ML estimates.

CuFeRu2(110) surface (Fm-3m); ML-DFT-r2SCAN; electron work function 4.8 eV